Machine-learning estimates, not calculations

Within estimated r²SCAN+rVV10, IrSi(011)/Ir₃Si₄(100) is found to have a work of separation of 3.8 J/m².
Within estimated r²SCAN+rVV10, Pt₂Si(101)/trigonal La₂O₃(011̄1) (remark: this method failed a lab check: work of separation) is found to have a work of separation of 1.1 J/m².
Within estimated r²SCAN+rVV10, LuMg(100)/YbIn(110) is found to have a work of separation of 2.1 J/m².
Ti₂AlN(0001)/HfIr₃(100) was studied in estimated r²SCAN+rVV10, where its work of separation equals 6.6 J/m².
Within estimated r²SCAN+rVV10, ZrSiS(001)/HfSi₂(001) is found to have a work of separation of 1.2 J/m².
Fm-3m SrF2(111) on Fm-3m CsF(100) was studied in estimated r²SCAN+rVV10, where its work of separation equals 0.3 J/m².
I4/mcm Fe2B(001) on R-3 MgPdF6(01-12) was studied in estimated r²SCAN+rVV10 (remark: this method failed a lab check: work of separation), where its work of separation equals 3 J/m².
Within estimated r²SCAN+rVV10, Na(100)/ScGe₂(001) is found to have a work of separation of 1 J/m².
HoMg(110)/ScB₁₂(110) was studied in estimated r²SCAN+rVV10, where its work of separation equals 3.9 J/m².
Within estimated r²SCAN+rVV10, TaB₂(0001)/IrGe(001) is found to have a work of separation of 4.3 J/m².
Within estimated r²SCAN+rVV10, Cu₃Au(110)/SrNb₂O₆(010) (remark: this method failed a lab check: work of separation) is found to have a work of separation of 1 J/m².
LaZn₅(0001)/Ti₅Al₂C₃(0001) was studied in estimated r²SCAN+rVV10, where its work of separation equals 4.1 J/m².
TiB₂(101̄2)/Pd(111) was studied in estimated r²SCAN+rVV10, where its work of separation equals 4.4 J/m².
Within estimated r²SCAN+rVV10, Sn(110)/FeSn(202̄1) is found to have a work of separation of 1.8 J/m².
BeAl₂O₄(100)/Bi₂O₂Se(112) was studied in estimated r²SCAN+rVV10, where its work of separation equals 1.7 J/m².
Os(101̄0)/monoclinic Al₂O₃(100) was studied in estimated r²SCAN+rVV10 (remark: this method failed a lab check: work of separation), where its work of separation equals 1.1 J/m².